Estimates, from a fitted model

Columns: ML-estimated formation enthalpy [eV/atom]; ML-estimated thermal conductivity [W/(m K)]
Rb3Sc3Cu2Cl16: -2.02, 0.98
Tl2Ga8Ge2O19: -1.95, 4.05
Li3In: -0.24, 42.7
Sm4Te: -0.69, 6.5
hafnium diarsenide (HfAs2): -0.85, 4.65
Co3F: -0.69, 23.7
TaAu2: -0.11, 28.2
V2Ni: -0.12, 12.1
Na4Co2O5: -1.54, 3.69
erbium oxyfluoride (ErOF): -4.23, 5.3
FePtI4Br2: -0.35, 1.13
SrCe0.96Y0.04O2.975: -3.53, 3.33
Na5Ti2F13: -3.34, 2.14
Cu(ScO2)2: -2.99, 7.1
Cs2PbBr6: -1.37, 0.424
SmCoSe3: -1.21, 1.27
KCaMoF9: -3.08, 1.22
Ga3Se3O10 (P21): -1.50, 2.43
LiVHF7: -2.63, 1.48
Tl2FeSnS4 (#121): -0.51, 0.79
CdBr: -0.80, 1.11
Cr0.33Re0.67O2: -1.83, 11.7
BiS0.82Se0.18I: -0.39, 0.62
Cr3SnN: -0.30, 4.42